crystal, space group, system, theory, remark, result
ScGa2 on a GaAs(110) substrate, -, -, ML-r2SCAN meta-GGA, -, specific interfacial energy 0.50 J m-2
Rh2Ag4In3, "I4/mmm, no. 139", -, "ML-r2SCAN, from the Fermi surface", -, average plasma frequency 5.53 eV
Zn4S3Se, "P-4m2, no. 115", -, ML-r2SCAN+rVV10, -, E_f -0.93 eV per atom
Rb6Ge10O23, P-62m, -, ML-r2SCAN meta-GGA, -, effective mass (holes) 9.4 mₑ
Pt3Sn(111) on TiO2(001) (brookite structure), -, -, ML-r2SCAN+rVV10 with HSE06 band edges, -, φ_Bn 0.87 eV
"Zr–W–Mg–Ti–O glass (13.2 at.% Zr, 10.1 at.% W, 4.7 at.% Mg, 3.5 at.% Ti and 68.5 at.% O)", -, -, ML-r2SCAN meta-GGA, a learned potential made the glass, static dielectric constant 16.5
Ba2P2Te2O11, P21/m, "(10-1) surface, from the bulk band edges", ML-HSE06 hybrid DFT, -, VBM depth below vacuum 6.82 eV
RaOsF6, R-3m, -, ML-HSE06 hybrid DFT, -, predicted electronic band gap 2.33 eV
Cu3Fr3As2, "R-3m, no. 166", V_Fr, ML-r2SCAN with HSE06 band edges, further charges may be stable, (+/0) defect level above the top of the valence band 0.01 eV
Rb2Ca(H2P2O7)2·2H2O (100) surface, "P-1, no. 2", -, ML-r2SCAN+U, -, surface energy σ 0.25 J m-2
"KTaO3/La0.5Y0.5ScO3 heterojunction, pseudomorphic on SrTiO3(001)", -, -, an ML model of a dielectric-dependent hybrid with spin–orbit coupling, this method failed a lab check, E_v(KTaO3) - E_v(La0.5Y0.5ScO3) -0.24 eV
YInWO6, I41/amd, (102) surface, ML-r2SCAN meta-GGA, -, energy of chlorine adsorption with the regularized-restored SCAN (r²SCAN) functional 0.30 eV
Ta2CMo, "R-3m, no. 166", -, ML-HSE06 hybrid DFT, -, predicted electronic band gap 0.00 eV
PtTiNiV, "Imm2, no. 44", -, ML-r2SCAN meta-GGA, -, compression modulus 201 GPa
Cu3SbSe4, "I-43m, no. 217", "V_Sb^0, Sb-rich", ML-r2SCAN meta-GGA, -, defect formation enthalpy ΔH_f 1.86 eV
Pd(111) on Cu2O(111) (cuprite structure), -, -, ML-r2SCAN+rVV10 with HSE06 band edges, -, φ_Bn 1.14 eV
CdMg2SiSe4, "I-4, no. 82", -, ML-HSE06 hybrid DFT, -, electronic dielectric constant 5.46
GeSbF5, "Pbcm, no. 57", -, ML-r2SCAN+rVV10, without LO-TO splitting, ω_max(Γ) 596 cm-1
"Ba–La–Mg–O glass (20.4 at.% Ba, 18.6 at.% La, 6.3 at.% Mg and 54.6 at.% O)", -, -, ML-r2SCAN+rVV10, a learned potential made the glass, formation energy -3.19 eV per atom
USrBa2O6, "P21, no. 4", -, ML-r2SCAN meta-GGA, -, effective mass (holes) 4.4 mₑ
Pt2Pd2Mg3, "C2/m, no. 12", -, ML-r2SCAN meta-GGA, without LO-TO splitting, ω_max(Γ) 284 cm-1
SnPdSc (100) surface, "Pnma, no. 62", -, ML-DFT (PBEsol), -, E_vac − E_F 3.10 eV
interface between Ti3Sr and a-Al2O3, -, -, ML-r2SCAN meta-GGA, a learned potential made the glass, unrelaxed work of separation 2.57 J m-2
GaV2 (001) surface, "I4/mcm, no. 140", -, an ML model of the study of adsorption in HSE06 (starting from r2SCAN's structures), -, hybrid-DFT (HSE06) adsorption energy for *N -3.05 eV
Zr5Y2LaCsN9, "R3m, no. 160", -, "ML-r2SCAN, from the Fermi surface", -, average plasma frequency 3.62 eV
Ag2La, "P4/mmm, no. 123", -, ML-r2SCAN meta-GGA, -, average linear thermal expansion coefficient at 300 K 15.9 10⁻⁶/K
PoO2 (polonium(IV) oxide), "Fm-3m, no. 225", Ta_Po, ML-HSE06 hybrid DFT, further charges may be stable, (+/0) defect level above the top of the valence band 2.59 eV
BiGaLu6Se12, "Cm, no. 8", -, ML-r2SCAN+rVV10, -, CBM effective mass 0.52 mₑ
Hf3CSb, "Cmcm, no. 63", -, ML-r2SCAN meta-GGA, without LO-TO splitting, ω_max(Γ) 591 cm-1
SrAgPO4 (10-11) surface, "P31c, no. 159", -, ML-r2SCAN meta-GGA, -, surface energy σ 0.59 J m-2
ZrN, R-3m, -, ML-DFT (PBEsol), -, compression modulus 262 GPa
"In0.4375Al0.3125Ga0.25P/In0.8125Ga0.1875As heterojunction, pseudomorphic on InP(001)", -, -, ML-HSE06 with spin–orbit coupling, this method failed a lab check, E_c(In0.8125Ga0.1875As) - E_c(In0.4375Al0.3125Ga0.25P) -0.79 eV